{"formula": "Y2AsZrRh6", "sg": "P21/c", "xc": "ML-r2SCAN", "bare plasma frequency ω_pl [eV]": 2.5}
{"formula": "Li6EuAsIO6", "sg": "P1", "case": "As migration by the interstitial mechanism, charge: 2, path: the easiest", "xc": "ML-r2SCAN on a learned potential's paths", "migration energy ΔE_m [eV]": 0.7}